Estimates, from a fitted model

Columns: ML-estimated elastic stiffness constant C33 [GPa]; ML-estimated hardness [GPa]; ML-estimated Debye characteristic temperature [K]
Eu3Sb6PdSe2S12 is 56 1.44 210
MnTi3O8 is 364 9.1 692
F2 is 11.0 0.52 157
Cu3S2 is 128 1.08 289
CaK2O2 is 80 1.70 384
rhombohedral MoCuO2 (R-3m) is 474 6.3 374
Ce3C4 is 182 8.2 323
As2Mg is 86 3.43 267
CLiNi2O2 is 213 6.6 423
GaTl3S3 is 49.7 0.74 142
DyP2IO4 is 69 3.60 278
Ga2Cr is 156 3.53 330
Au4Zr5 is 206 4.23 232
Ba3AsBr3F8 is 47.7 1.36 191
Cd2Sr3F10 is 128 1.65 338
PtO6 is 49.9 4.15 252
PbSnF6 is 79 1.57 239
hexagonal Mn0.8Al0.2Ga1.97 (P6/mmm) is 187 4.68 353
SrBrCl is 56 0.462 213
Zn12As5 is 100 2.76 274
CdHCl is 29.4 0.67 175
SbAuSe4 is 69 1.14 163
Ga0.95Sb0.05 is 103 2.48 256
La1.85Ba0.15CdO4 is 184 5.3 344